# ML estimates for materials that may not exist

With ML-r2SCAN+rVV10, we obtain for ZnCd2Te2S (space group #36) (remark: without LO-TO splitting) a highest optical phonon frequency at Γ of 290 cm-1. With ML-r2SCAN+U, we obtain for W2SnLa3Sr6O18 (space group #147) (remark: without LO-TO splitting) a highest optical phonon frequency at Γ of 794 cm-1. Calculations on high-temperature WLa2O6 with ML-r2SCAN meta-GGA (remark: without LO-TO splitting) yield a highest optical phonon frequency at Γ of 868 cm-1. With ML-r2SCAN meta-GGA, we obtain for Mn3CuSi2S8 (space group #160) (remark: without LO-TO splitting) a highest optical phonon frequency at Γ of 498 cm-1. With ML-r2SCAN meta-GGA, we obtain for La3O4At (space group P4/mmm) (remark: without LO-TO splitting) a highest optical phonon frequency at Γ of 508 cm-1. Calculations on Al2GaAs3 (space group #9) with ML-r2SCANh (remark: without LO-TO splitting) yield a highest optical phonon frequency at Γ of 373 cm-1. Calculations on ScYH2Br4 (space group #187) with ML-r2SCAN+rVV10 (remark: without LO-TO splitting) yield a highest optical phonon frequency at Γ of 1201 cm-1. Calculations on HgZnSe2 (space group P4122) with ML-r2SCAN meta-GGA (remark: without LO-TO splitting) yield a highest optical phonon frequency at Γ of 233 cm-1. With ML-r2SCAN+U, we obtain for VTaO4 (space group #109) (remark: without LO-TO splitting) a highest optical phonon frequency at Γ of 840 cm-1. Calculations on Zn3MnCa2Te3Se3 (space group #156) with ML-r2SCAN+rVV10 (remark: without LO-TO splitting) yield a highest optical phonon frequency at Γ of 248 cm-1. Calculations on CsAlTiO4 (space group Pna21) with ML-r2SCANh (remark: without LO-TO splitting) yield a highest optical phonon frequency at Γ of 993 cm-1. With ML-r2SCAN meta-GGA, we obtain for AlKRb2O3 (space group #67) (remark: without LO-TO splitting) a highest optical phonon frequency at Γ of 773 cm-1.